TmAu (100) [Pm-3m] on a MgAl2C2 (0001) [P-3m1] substrate by ML-r2SCAN+rVV10 (remark: this method failed a lab check) -> W_sep 1.8 J m-2
NdS (100) [Fm-3m] on a Cu2CdGeTe4 (001) [I-42m] substrate by ML-r2SCAN+rVV10 (remark: this method failed a lab check) -> W_sep 1.2 J m-2